These calculated values have been blurred a little, so none is exact.

The approximate HSE06 binding energy (positive if they attract) (between neutral defects) for the bismuth-carbon pair (Bi_{Si}–C_{i}) in c-Si (remark: the host may rearrange around Bi_Si–C_i(0)) is 1.42 eV.
Within the approximate HSE06 approximation, the binding energy (positive if they attract) (between neutral defects) for Al on Y's site next to N on O's site in cubic Y2O3 (Ia-3) takes the value about 0.8 eV.
The approximate HSE06 result for the binding energy (positive if they attract) (between neutral defects) of the fluorine-hafnium pair (F_{O}–Hf_{Ge}) in quartz-type GeO2 is about 0.25 eV.
We report the approximate HSE06 binding energy (positive if they attract) (between neutral defects) for the aluminum-lithium pair (Al_{Ga}–Li_{Zn}) in InGaZnO4 (P2/m, ordered mixed crystal) as about -0.10 eV.
For the binding energy (positive if they attract) (between neutral defects) of the tin-hydrogen pair (Sn_{Si}–H_{i}) in diamond cubic Si, approximate HSE06 yields about -0.2 eV.
Q: What is the approximate HSE06 binding energy (positive if they attract) (between neutral defects) for the gallium-hydrogen pair (Ga_{Si}–H_{i}) in alpha-quartz SiO2 (P3221)? A: about 5.79 eV.
Approximate HSE06 | Al on Si's site next to interstitial Na in diamond cubic Si (Fd-3m) | binding energy (positive if they attract) (between neutral defects) | 1.53 eV
The short answer is that the approximate HSE06 binding energy (positive if they attract) (between neutral defects) for the fluorine-scandium pair (F_{O}–Sc_{Hf}) in HfO2 (Pca21) is 5.47 eV.
The approximate HSE06 prediction for the binding energy (positive if they attract) (between neutral defects) of the magnesium-hydrogen pair (Mg_{Al}–H_{i}) in sapphire (Al2O3) is about 6.03 eV.
For reference, the approximate HSE06 binding energy (positive if they attract) (between neutral defects) for the phosphorus-silicon pair (P_{In}–Si_{In}) in ZB InP is about 0.78 eV.
